Al4Ir5Mg in #123 by ML-DFT-r2SCAN → reflectance dip wavelength 535 nm
Ca2La2Co3Ru2Rh3 in Fmmm by ML-DFT-r2SCAN → reflectance dip wavelength 495 nm
Cu2SiSe3 in Imm2 by ML-DFT-r2SCAN → reflectance dip wavelength 575 nm
Y6GeTe5 in C2/m by ML-r2SCAN+rVV10 → reflectance dip wavelength 665 nm
Au7Pd2AgGaMg in #216 by ML-DFT-r2SCAN → reflectance dip wavelength 496 nm
Rh3Sn2In4Sr3 in #63 by ML-DFT-r2SCAN → reflectance dip wavelength 534 nm
ZnLa4Ba3Ge12 in #216 by ML-DFT-r2SCAN → reflectance dip wavelength 502 nm
WRuC in C2/m by ML-DFT-r2SCAN → reflectance dip wavelength 490 nm
Zr3Ca4 in #139 by ML-DFT-r2SCAN → reflectance dip wavelength 450 nm
PdCo2VTiHf in #164 by ML-DFT-r2SCAN → reflectance dip wavelength 502 nm
Th16Te8IrPt7 in #164 by ML-r2SCAN+rVV10 → reflectance dip wavelength 502 nm
Y4In2O in I4/mmm by ML-r2SCAN+rVV10 → reflectance dip wavelength 451 nm